| Crystal | Method | Unrelaxed work of separation W_sep [J/m^2] |
|---|---|---|
| Hf (10-10)/single-layer ZrS3 contact | ML-r2SCAN+rVV10 | 6.53 |
| Ru (10-11)/single-layer SnS2 contact | ML-r2SCAN+rVV10 | 7.18 |
| AuAl2 (111)/single-layer TiS3 contact | ML-r2SCAN+rVV10 | 1.66 |
| Au (111)/single-layer Bi2Se3 contact | ML-r2SCAN+rVV10 | 0.64 |
| TiS2/single-layer BiOCl contact | ML-r2SCAN+rVV10 | 0.22 |
| TiC (100)/single-layer PdS2 contact | ML-r2SCAN+rVV10 | 0.60 |
| Al (100)/single-layer GaS contact | ML-r2SCAN+rVV10 | 0.27 |
| Hf (10-10)/single-layer MoSi2N4 contact | ML-r2SCAN+rVV10 | 0.69 |
| Cu (110)/single-layer SnSe2 contact | ML-r2SCAN+rVV10 | 3.69 |
| Rh (110)/single-layer PdS2 contact | ML-r2SCAN+rVV10 | 2.54 |
| monolayer Sb2Te3 on MoSi2(110) | ML-r2SCAN+rVV10 | 1.23 |
| monolayer SnSe2 on PdBi2 | ML-r2SCAN+rVV10 | 0.54 |
| Cu (111)/single-layer PbI2 contact | ML-r2SCAN+rVV10 | 0.42 |
| monolayer MoSSe (S side down) on graphite | ML-r2SCAN+rVV10 | 0.33 |
| monolayer BiOI on ZrSiS | ML-r2SCAN+rVV10 | 0.25 |
| ZrSiS/single-layer PtS2 contact | ML-r2SCAN+rVV10 | 0.28 |